Machine-learning estimates, not calculations

1. 3C-SiC, complex of beryllium substituting for silicon and substitutional fluorine on the carbon sublattice: ML-predicted HSE06 (remark: shallow levels aren't counted) location of ε(0/-1) above the valence band edge 1.79 eV
2. polar orthorhombic HfO2, complex of Se substituting for O and Te in place of one O atom: estimated HSE06 energy gain upon Se_O(+2) + Te_O(+4) → Se_O–Te_O(+6) 0.1 eV